These calculated values have been blurred a little, so none is exact.

We report the approximate r²SCAN upper bound on the migration barrier (in all three dimensions) for migration of the Cu interstitial in wurtzite GaN (q = +1) as about 1.15 eV.
Modelling migration of the Au interstitial in rutile GeO<sub>2</sub> (q = +1) with approximate r²SCAN, one finds that the upper bound on the migration barrier (in all three dimensions) is about 1.47 eV.
Checked the approximate r²SCAN upper bound on the migration barrier (within the (1 1 0) plane) for Ge-vacancy-assisted migration of Ge-site Sc in rutile GeO<sub>2</sub> (q = -5) (remark: The guest and the vacancy have formal charges of one sign, so they may repel, and be kept together only by the definition) and got about 2.41 eV.
The upper bound on the migration barrier (in all three dimensions) that approximate r²SCAN assigns to migration of the Pt interstitial in θ-Al<sub>2</sub>O<sub>3</sub> (q = 0) is 3.34 eV.
The approximate r²SCAN result for the upper bound on the migration barrier (in all three dimensions) of F migration by the interstitial mechanism in SnO2 (P42/mnm, rutile, charge -1) is about 1.62 eV.
As for Fe migration by the interstitial mechanism in InGaZnO4 (P2/m, ordered crystalline, charge +2, unpaired electrons: 4), the upper bound on the migration barrier (within the (0 0 1) plane) with approximate r²SCAN comes out at 0.79 eV.
If you need the upper bound on the migration barrier (in all three dimensions) for N-vacancy-assisted migration of N-site As in WC-type TaN, approximate r²SCAN gives 7.87 eV.
System: O-vacancy-assisted migration of O-site Cl in corundum Al<sub>2</sub>O<sub>3</sub> (q = +1) (remark: At the highest saddle the closed shell isn't the lowest electronic state); functional: approximate r²SCAN; upper bound on the migration barrier (in all three dimensions): 5.34 eV.
If approximate r²SCAN is used for migration of the Ag interstitial in corundum Al<sub>2</sub>O<sub>3</sub> (q = +1), the resulting upper bound on the migration barrier (in all three dimensions) is about 1.70 eV.
Within approximate r²SCAN, the upper bound on the migration barrier (within the (1 0 0) plane) for Sn migration by the vacancy mechanism in ZrO2 (P21/c, monoclinic, on Zr's site, paired with a vacancy of Zr, charge -4) comes to 2.97 eV.
Based on approximate r²SCAN, the upper bound on the migration barrier (within the (1 0 0) plane) for migration of the Zr interstitial in orthorhombic Si<sub>2</sub>N<sub>2</sub>O (q = +2, unpaired electrons: 2) is estimated at about 3.7 eV.
Evaluating the upper bound on the migration barrier (within the (0 1 0) plane) for migration of the Ni interstitial in polar orthorhombic HfO<sub>2</sub> (q = 0) with approximate r²SCAN gives 1.10 eV.
With the approximate r²SCAN functional, the upper bound on the migration barrier (in all three dimensions) for migration of the Ga interstitial in hexagonal La<sub>2</sub>O<sub>3</sub> (q = +1) works out to 1.6 eV.
At the approximate r²SCAN level, the upper bound on the migration barrier (in all three dimensions) for Ta-vacancy-assisted migration of Ta-site Ru in WC-type TaN (remark: 2 of the search's elastic bands or relaxations gave no result, which could hide a lower path) is about 4.66 eV.
The approximate r²SCAN functional places the upper bound on the migration barrier (in all three dimensions) for migration of the La interstitial in rhombohedral LiTaO<sub>3</sub> (q = +3) at about 4.59 eV.
